Estimated by a model fitted to DFT

Fm-3m GdSb(100) on an I41/amd Sn(101) substrate by estimated r2SCAN+rVV10 -> work of separation 1.06 J/m²